ML estimates for known or invented materials:

ML-r²SCAN run on amorphous SiO2–CaO (64 mol% SiO2, 36 mol% CaO) (remark: a learned potential made the glass) finished: low-frequency dielectric constant = 7.19
ML-r²SCAN run on amorphous C39As31B21N9 (2.914 g/cm3) (remark: a learned potential made the glass) finished: low-frequency dielectric constant = 13.6